Surrogate-model predictions

compound & method & ideal work of separation (W$_{sep}$) [J/m^2] \\
\hline
Fm-3m Ca(111) on P4/nmm TaMoN(001) & ML-r2SCAN+rVV10 & 1.4 \\